Approximate values: calculated results with some random noise added.

Based on approximate r2SCAN+rVV10 with HSE06 band edges, the electron barrier from the lower sheet into the upper for the 2D heterostructure WTeSe/GeSe is estimated at -0.8 eV.
Approximate HSE migration barrier (in all three dimensions) for Zn-vacancy-assisted migration of Zn-site Sc in zinc-blende ZnSe (q = -1): 1.60 eV.
Applied to Tl_Ge at the GaAs/Ge(001) heterointerface (sheet concentration of 1.55×10¹⁴ atoms/cm²), approximate r²SCAN gives the segregation energy (from the interior of Ge) as -0.65 eV.
What does approximate HSE give for the conduction band offset (Al0.25Ga0.75N less GaN) of the interface of Al0.25Ga0.75N on GaN(0001)? 0.25 eV.
The approximate r2SCAN+rVV10 functional places the work of separation for BaSnF6(11-20) (R-3) on a ZnGeO3(0001) (R-3) substrate at 0.5 J/m².
Note on Pd hopping between interstitial positions in zinc-blende GaSb (q = 0): migration barrier (in all three dimensions) with approximate r²SCAN is 0.63 eV.
Approximate HSE puts the migration barrier (in all three dimensions) for Cu hopping between interstitial positions in fluorite-type CaF2 (q = +2, unpaired electrons: 1) at 1.73 eV.
Method: approximate r²SCAN; property: transition level above valence band (-1/-3); structure: Ba on Hf's site next to In on Hf's site in monoclinic HfO2 (P21/c) (remark: the host may rearrange around Ba_Hf–In_Hf(-1)); value: 0.6 eV.
This section concerns B for Ge in the film (site 3, with 5 Ti, 1 Ge and 1 Si as neighbours) at a contact of amorphous Ti0.50(Si,Ge)0.50 on Si0.5Ge0.5, sample 13, whose segregation energy from the bulk in approximate HSE06 + SOC is -0.91 eV.
We report the approximate r2SCAN (VASP, on a learned potential's structure, cutoff ev: 450, mesh ang: 32, semicore: True) segregation energy per defect for a Σ13(510) grain boundary in W with Si in hole 3 as 0.0 eV.
In the case of the complex formed by substitutional C on the Al site and substitutional Zn on the Al site in α-Al2O3 (R-3c), the binding energy (positive if they attract) (between neutral defects) from approximate HSE is 4.4 eV.
For F hopping between interstitial positions in zircon-type ZrSiO4 (q = +1) (remark: At the highest saddle the closed shell isn't the lowest electronic state), the migration barrier (along [0 1 0]) at the approximate HSE level of theory is 2.26 eV.
Question: For P on S's site next to W on Mo's site in 2H-MoS2 (P63/mmc), what is the lowest energy found relative to the nearest pair (charge -1, 5.08 Å apart) in approximate r²SCAN? Answer: 0.05 eV.
Turning to the 2D heterostructure HfS2/GeBi2Te4, the approximate r2SCAN+rVV10 with HSE06 band edges electron barrier from the lower sheet into the upper amounts to about 0.0 eV.
Q: What is the approximate HSE06 + SOC segregation energy from the bulk for substitutional Ga on Ge site 3 of plane 5, with 1 Ge and 3 Si nearest neighbors, in sample 13 of an amorphous Ti0.50(Si,Ge)0.50 contact to Si0.5Ge0.5? A: about -0.60 eV.
